Estimated by a model fitted to DFT

4H-SiC (space group P63mc), Ag on Si's site next to a vacancy of C by estimated HSE06 → pair binding energy (energy cost of separating the pair) for Ag_Si³⁻ + Vac_C⁰ ⇌ (Ag_Si–Vac_C)³⁻ 2.89 eV
zinc-blende gallium monophosphide (space group F-43m, cubic), titanium–chlorine complex (Ti_Ga–Clᵢ) by ML-HSE06 → pair binding energy (energy cost of separating the pair) for Ti_Ga⁻ + Clᵢ⁻ ⇌ (Ti_Ga–Clᵢ)²⁻ 0.34 eV
wurtzite aluminium nitride, oxygen–tin complex (O_N–Sn_Al) by ML-HSE06 → pair binding energy (energy cost of separating the pair) for Fermi level in the middle of the gap -0.88 eV
wurtzite GaN (space group P63mc), interstitial Be next to interstitial vanadium (V, which isn't a vacancy) by surrogate HSE06 → pair binding energy (energy cost of separating the pair) for Beᵢ²⁺ + vanadiumᵢ²⁺ ⇌ (Beᵢ–vanadiumᵢ)⁴⁺ -1.3 eV
ferroelectric orthorhombic hafnium(IV) oxide, tin–strontium complex (Sn_Hf–Sr_Hf) by ML-HSE06 → pair binding energy (energy cost of separating the pair) for Sn_Hf⁰ + Sr_Hf⁺ ⇌ (Sn_Hf–Sr_Hf)⁺ 0.37 eV
α-Al2O3 (space group R-3c), interstitial Cu next to interstitial H by surrogate HSE06 (remark: shallow levels aren't counted) → (0/2-) charge transition level above the VBM 7.71 eV
hafnium zirconate (space group Pc, monoclinic), indium–silicon complex (In_Hf–Si_Hf), alloy with ordered site occupancy by ML-HSE06 (remark: shallow levels aren't counted) → (+/0) charge transition level above the VBM 0.65 eV
low quartz (silicon(IV) oxide), aluminum–iodine complex (Al_Si–I_O) by ML-estimated HSE06 (remark: shallow levels aren't counted) → (3+/2+) charge transition level above the VBM 0.54 eV
alpha-quartz GeO2 (space group P3121), C on Ge's site next to interstitial Ge by surrogate HSE06 → pair binding energy (energy cost of separating the pair) for C_Ge⁰ + Geᵢ⁰ + 2 e⁻ ⇌ (C_Ge–Geᵢ)²⁻ 2.6 eV
hexagonal lanthanum sesquioxide, indium–iron complex (In_La–Feᵢ) by ML-HSE06 (remark: shallow levels aren't counted) → (2+/+) charge transition level below the CBM 2.74 eV
ZnTe (space group F-43m), Sr on Zn's site next to interstitial F by surrogate HSE06 (remark: shallow levels aren't counted) → (+/0) charge transition level above the VBM 0.16 eV
cubic diamond (carbon), boron–copper complex (B_C–Cuᵢ) by surrogate HSE06 → pair binding energy (energy cost of separating the pair) for neutral pair from neutral constituents 5.08 eV
monoclinic ZrO2 (space group P21/c), Ga on Zr's site next to interstitial O by ML-predicted HSE06 (remark: shallow levels aren't counted) → (0/-) charge transition level above the VBM 1.46 eV
elemental silicon-I, aluminum–palladium complex (Al_Si–Pd_Si) by ML-estimated HSE06 → pair binding energy (energy cost of separating the pair) for neutral pair from neutral constituents 1.27 eV
beta-Ga2O3 (space group C2/m), F on O's site next to Mo on Ga's site by surrogate HSE06 → pair binding energy (energy cost of separating the pair) for F_O⁺ + Mo_Ga²⁺ ⇌ (F_O–Mo_Ga)³⁺ -0.94 eV
fluorite calcium difluoride, silver–oxygen complex (Ag_Ca–O_F) by surrogate HSE06 (remark: shallow levels aren't counted) → (0/-) charge transition level above the VBM 2.9 eV